tantalum nitride (100) contact to 1L-BiOCl; ML-r²SCAN+rVV10; unrelaxed work of separation W_sep 1.20 J/m2